Estimates for ideal, clean interfaces

formula	theory	remark	result
TeO₃(011̄2) (R3̄c)/ZnO₂H₂(001) (P2₁2₁2₁)	ML-estimated r2SCAN+rVV10	-	work of interfacial separation 2.65 J m-2
SnO₂(110) (P4₂/mnm)/Rb₂PtCl₆(110) (Fm3̄m)	ML-estimated r2SCAN+rVV10	-	work of interfacial separation 0.4 J m-2
Nb₂GaC(0001) (P6₃/mmc)/Ga(111) (Cmce)	ML-estimated r2SCAN+rVV10	-	work of interfacial separation 3.69 J m-2
Tc(101̄0) (P6₃/mmc)/Sr₃Sn₂O₇(100) (Cmcm)	ML-estimated r2SCAN+rVV10	this method failed a lab check: work of separation	work of interfacial separation 1.3 J m-2
W(110) (Im3̄m)/RbSmSe₂(101̄4) (R3̄m)	ML-estimated r2SCAN+rVV10	this method failed a lab check: work of separation	work of interfacial separation 1.53 J m-2
CuAu(101) on NiSi(210)	ML-estimated r2SCAN+rVV10	this method has passed no lab check, and failed one on pairs that react	work of separation (WoS) 2.61 J m-2
Pm-3m NbIr3(110) on Pnma PrScO3(100)	ML-estimated r2SCAN+rVV10	this method failed a lab check: work of separation	work of interfacial separation 2.52 J m-2
TaN(100) (Fm3̄m)/CuPN₂(101) (I4̄2d)	ML-estimated r2SCAN+rVV10	this method failed a lab check: work of separation	work of interfacial separation 2.41 J m-2
IrGe₄(101̄0) (P3₁21)/Co(101̄0) (P6₃/mmc)	ML-estimated r2SCAN+rVV10	-	work of interfacial separation 3.11 J m-2
I4/mcm CoSn2(110) on P63/mmc Mg(10-10)	ML-estimated r2SCAN+rVV10	-	work of interfacial separation 1.64 J m-2
Ta₃B₂(110) (P4/mbm)/LaSe(100) (Fm3̄m)	ML-estimated r2SCAN+rVV10	-	work of interfacial separation 2.46 J m-2
P63/mmc Pt2Si3(0001) on P63/mmc Mg(10-10)	ML-estimated r2SCAN+rVV10	-	work of interfacial separation 2.28 J m-2
TiPtSn(110) (F4̄3m)/CeO₂(110) (Fm3̄m)	ML-estimated r2SCAN+rVV10	-	work of interfacial separation 1.87 J m-2
Cmc21 Sr2Nb2O7(010) on Fm-3m CaSe(100)	ML-estimated r2SCAN+rVV10	-	work of interfacial separation 0.51 J m-2
Im-3m Li(110) on I41/a CaMoO4(112)	ML-estimated r2SCAN+rVV10	this method failed a lab check: work of separation	work of interfacial separation 1.52 J m-2
WC(101̄0) (P6̄m2)/Pd₁₃Te₃(100) (Fd3̄m)	ML-estimated r2SCAN+rVV10	-	work of interfacial separation 3.36 J m-2
Nb(110) on Sc₂Si₂O₇(110)	ML-estimated r2SCAN+rVV10	this method failed a lab check: a work of adhesion's change between two substrates	work of separation (WoS) 1.52 J m-2
Ag₄SiO₄(111) (P4₂/n)/GeTe(112̄0) (R3m)	ML-estimated r2SCAN+rVV10	-	work of interfacial separation 0.86 J m-2
SnTe(110) (Fm3̄m)/SnO₂(100) (P4₂/mnm)	ML-estimated r2SCAN+rVV10	-	work of interfacial separation 0.43 J m-2
BAs(110) (F4̄3m)/Nb₂O₅(001) (C2/c)	ML-estimated r2SCAN+rVV10	-	work of interfacial separation 0.96 J m-2
NbN(101̄1) (P6̄m2)/Er(101̄1) (P6₃/mmc)	ML-estimated r2SCAN+rVV10	-	work of interfacial separation 3.3 J m-2
Pd₃Sn(100) (Pm3̄m)/CuAu₃(100) (Pm3̄m)	ML-estimated r2SCAN+rVV10	-	work of interfacial separation 3.96 J m-2
W₂C(111) (Pbcn)/ZrTe(101̄0) (P6̄m2)	ML-estimated r2SCAN+rVV10	-	work of interfacial separation 1.73 J m-2
I4/mcm Ir3Si(101) on I4/mmm Sr3Ti2O7(001)	ML-estimated r2SCAN+rVV10	this method failed a lab check: work of separation	work of interfacial separation 1.12 J m-2
TaAs(103) (I4₁md)/Ag(111) (Fm3̄m)	ML-estimated r2SCAN+rVV10	-	work of interfacial separation 1.53 J m-2
ZrPtGe(001) (Pnma)/Mo(110) (Im3̄m)	ML-estimated r2SCAN+rVV10	-	work of interfacial separation 4.1 J m-2
MgO(100) (Fm3̄m)/CrN(100) (Fm3̄m)	ML-estimated r2SCAN+rVV10	-	work of interfacial separation 3.11 J m-2
YPd₃(110) (Pm3̄m)/Sc₂Te₃(001) (Fddd)	ML-estimated r2SCAN+rVV10	this method failed a lab check: work of separation	work of interfacial separation 1.87 J m-2
MgCN₂(011̄2) (R3̄m)/GdTaO₄(001) (P2/c)	ML-estimated r2SCAN+rVV10	-	work of interfacial separation 1.02 J m-2
YSi(010) (Cmcm)/Au(111) (Fm3̄m)	ML-estimated r2SCAN+rVV10	-	work of interfacial separation 2.53 J m-2
MnPt(001) (P4/mmm)/LuMg(100) (Pm3̄m)	ML-estimated r2SCAN+rVV10	-	work of interfacial separation 3.57 J m-2
AlWO₄(201̄) (C2/m)/Al₂O₃(011̄2) (R3̄c)	ML-estimated r2SCAN+rVV10	-	work of interfacial separation 0.69 J m-2